Formula	Theory	Remark	Interface separation energy [J/m2]
Cu(111) (Fm-3m)/BaSnO3(100) (Pm-3m)	ML-r2SCAN+rVV10	this method failed a lab check	1.6
ZnO(11-20) (P63mc)/PtSe2(0001) (P-3m1)	ML-r2SCAN+rVV10	this method failed a lab check	0.5
P4/mbm Nb3Si2(100) on I4/mcm CuAl2(110)	ML-r2SCAN+rVV10	this method failed a lab check	3.3
NiF2(101) (P42/mnm)/SiO2(10-10) (P3221)	ML-r2SCAN+rVV10	this method failed a lab check	2.7